Estimates, from a fitted model

For each compound: ML-estimated band gap energy [electron volts]; ML-estimated bulk modulus [GPa]
KPbBi5O9 is 2.58 37
BaHg0.96Cd0.04Se2 is 1.58 36
Co0.8Cd0.2Br2 is 3.41 18
HfS1.8Te0.2 (P-3m1, No. 164) is 1.20 38
Na2Sn(AsS3)2 is 1.90 24
EuFeSeO is 1.43 63
Li0.75Na0.25F (Fm-3m, No. 225) is 12.04 58
YZrAuS4 is 1.59 69